ML estimates for known or invented materials (not simulated directly).

At the ML-r²SCAN+rVV10 shifted to the HSE06 gap level, Ba2SbBr in R-3m shows a refractive index n (λ → ∞) of 2.47. At the ML-r²SCAN+rVV10 level, Cs₃Cu₃As₂ in R3̄m, no. 166 (300 K) shows a phonon frequency below which 90% of the heat is carried of 81 cm^-1. At the ML-r²SCAN+rVV10 level, Hf₃Bi₁₂IrSe₆S₂ in Cm, no. 8 shows an interband ε_2 at 5 eV of 7.94. At the ML-DFT (r2SCAN) level, Sr₂AuSn₃ in Cm, no. 8 shows a T_lum (film thickness 10 nm) of 21.4 %. At the ML-DFT (r2SCAN) level, Ca₂ScZn₃Ge₄ in P4̄m2, no. 115 shows a hyperbolic spectral bandwidth Δ(ħω) of 0.620 eV. At the ML-DFT (r2SCAN) level, Y₂Rh₂Se in R3̄m, no. 166 shows a crystal density of 7.18 g/cc. According to ML-r²SCAN+rVV10 with HSE06 band edges, Fe on Zn's site in ZnBeTe2 in Pmn21 (in the growth that favours it most) (remark: further charges may be stable) has an energy of formation for net charge 0 with the electron chemical potential at the VBM of 0.38 eV. According to ML-DFT (r2SCAN), LaMg25Al3Zn3O34 in P-1 has a vibrational Helmholtz free energy at 100 K of 71.7 meV atom⁻¹. At the ML-r²SCAN+rVV10 level, AlN₂F₅ in Immm, no. 71 shows a hole DOS effective mass of 14.3 m_0. According to ML-r²SCAN+U, Pb₃Ti₃(TeO₆)(PO₄)₂ in P321, no. 150 has a hole DOS effective mass of 5.4 m_0. At the ML-r²SCAN+rVV10 level, the TlBaAsS₄(101̄) surface in P2₁/m, no. 11 (from the bulk band edges) shows an E_vac − E_CBM of 3.27 eV. At the ML-DFT (r2SCAN) level, Zr₃Ag in P6₃cm, no. 185 shows an interband ε_2 at 1.5 eV of 32.9. At the ML-r²SCAN+rVV10 shifted to the HSE06 gap level, S₁₂H₂₀F₂GeCl₂O₂ in C2/c, no. 15 shows an E_onset (direct absorption, α = 10/μm) of 4.41 eV. At the ML-DFT (r2SCAN) level, ThCd₃ in Cmcm, no. 63 shows a stiffness coefficient c33 of 107 GPa. At the ML-r²SCAN+rVV10 with HSE06 band edges level, antimony-site nitrogen in AlSb in P6₃mc, no. 186 (optimal growth conditions for forming the defect) (remark: further charges may be stable) shows an energy of formation for net charge -1 with the electron chemical potential at the VBM of 4.23 eV. At the ML-DFT (r2SCAN) level, YTi₃In₂C₂ in P3m1, no. 156 shows a spectral reflectance R(λ) at 633 nm of 50.2 %.